Surrogate-model predictions

{"formula": "NdMg2(110)/Au(100)", "xc": "ML-predicted r2SCAN+rVV10", "work of separation [J/m²]": 2.96}
{"formula": "P4/mmm MnPt(101) on Fm-3m Cu(110)", "xc": "ML-predicted r2SCAN+rVV10", "work of separation [J/m²]": 3.02}
{"formula": "Fd-3m LuRh2(110) on I-42m NiSi3P4(102)", "xc": "ML-predicted r2SCAN+rVV10", "remark": "this method failed a lab check: work of separation", "work of separation [J/m²]": 3.21}
{"formula": "Ba2NF(01-12)/ScVO4(100)", "xc": "ML-predicted r2SCAN+rVV10", "work of separation [J/m²]": 0.6}
{"formula": "Im-3m Cr(100) on P-1 Nb2Se9(010)", "xc": "ML-predicted r2SCAN+rVV10", "remark": "this method failed a lab check: work of separation", "work of separation [J/m²]": 2.69}
{"formula": "YCuS2(100)/NdOBr(001)", "xc": "ML-predicted r2SCAN+rVV10", "work of separation [J/m²]": 0.35}
{"formula": "Ac(110)/SiO2(100) [P41212]", "xc": "ML-predicted r2SCAN+rVV10", "remark": "this method failed a lab check: work of separation", "work of separation [J/m²]": 2.92}
{"formula": "FeNi3(110)/trigonal La2O3(0001)", "xc": "ML-predicted r2SCAN+rVV10", "remark": "this method failed a lab check: work of separation", "work of separation [J/m²]": 1.92}
{"formula": "P4/n SrBr2(100) on R-3m Ba2NF(0001)", "xc": "ML-predicted r2SCAN+rVV10", "work of separation [J/m²]": 0.76}
{"formula": "K2Pt(111)/CdBr2(0001)", "xc": "ML-predicted r2SCAN+rVV10", "work of separation [J/m²]": 0.23}
{"formula": "P4/mmm MnPd(101) on Fm-3m AgCl(100)", "xc": "ML-predicted r2SCAN+rVV10", "remark": "this method failed a lab check: work of separation", "work of separation [J/m²]": 1.53}
{"formula": "Pmn21 Cu2MgSiS4(110) on Pnnm RuSb2(010)", "xc": "ML-predicted r2SCAN+rVV10", "work of separation [J/m²]": 0.46}
{"formula": "Zr3O(10-11)/ZnAl2O4(100)", "xc": "ML-predicted r2SCAN+rVV10", "remark": "this method failed a lab check: work of separation", "work of separation [J/m²]": 3.48}
{"formula": "I4/mcm CoSn2(100) on Cmcm CaAg(010)", "xc": "ML-predicted r2SCAN+rVV10", "work of separation [J/m²]": 1.94}
{"formula": "TbVO4(110)/Mg3Nb6O11(0001)", "xc": "ML-predicted r2SCAN+rVV10", "work of separation [J/m²]": 1.57}
{"formula": "Pnma PdGe(111) on Fm-3m Li2S(111)", "xc": "ML-predicted r2SCAN+rVV10", "remark": "this method failed a lab check: work of separation", "work of separation [J/m²]": 0.88}
{"formula": "Ti2N(110)/K(110)", "xc": "ML-predicted r2SCAN+rVV10", "work of separation [J/m²]": 0.85}
{"formula": "TiO2(110) [P42/mnm]/MgSe2(110)", "xc": "ML-predicted r2SCAN+rVV10", "work of separation [J/m²]": 1.2}
{"formula": "P-6m2 WC(11-20) on P63/mmc Zr3Al3C5(0001)", "xc": "ML-predicted r2SCAN+rVV10", "work of separation [J/m²]": 3.56}
{"formula": "HoMg(110)/VRh3(111)", "xc": "ML-predicted r2SCAN+rVV10", "work of separation [J/m²]": 3.66}
{"formula": "Ru(10-10)/HgF2(100)", "xc": "ML-predicted r2SCAN+rVV10", "remark": "this method failed a lab check: work of separation", "work of separation [J/m²]": 2.52}
{"formula": "SrF2(111)/trigonal Pr2O3(01-11)", "xc": "ML-predicted r2SCAN+rVV10", "work of separation [J/m²]": 0.92}
{"formula": "Fddd RuAl2(001) on I4/mmm Ca4As2O(101)", "xc": "ML-predicted r2SCAN+rVV10", "work of separation [J/m²]": 1.39}
{"formula": "ZnGa2O4(110)/Sc2Te3(001)", "xc": "ML-predicted r2SCAN+rVV10", "work of separation [J/m²]": 1.19}
{"formula": "monoclinic MoO2(010)/PdCoO2(01-15)", "xc": "ML-predicted r2SCAN+rVV10", "work of separation [J/m²]": 1.58}
{"formula": "Cmcm Nb2B3(111) on Im-3m Mo(111)", "xc": "ML-predicted r2SCAN+rVV10", "work of separation [J/m²]": 3.98}
{"formula": "Rh(110)/K(100)", "xc": "ML-predicted r2SCAN+rVV10", "work of separation [J/m²]": 1.56}
{"formula": "TaN(10-10) [P-6m2]/Cu2ZnSnS4(100)", "xc": "ML-predicted r2SCAN+rVV10", "remark": "this method failed a lab check: work of separation", "work of separation [J/m²]": 0.62}
{"formula": "Cu(001) on GaN(11−20) (wurtzite structure)", "xc": "ML-predicted r2SCAN+rVV10", "remark": "this method failed its lab check", "work of separation [J/m²]": 1.87}
{"formula": "Zr3AlN(021)/Na(110)", "xc": "ML-predicted r2SCAN+rVV10", "work of separation [J/m²]": 1.21}
{"formula": "K(110)/Al(110)", "xc": "ML-predicted r2SCAN+rVV10", "work of separation [J/m²]": 0.79}
{"formula": "BaBiO3(10-1)/CaCl2(010)", "xc": "ML-predicted r2SCAN+rVV10", "work of separation [J/m²]": 0.8}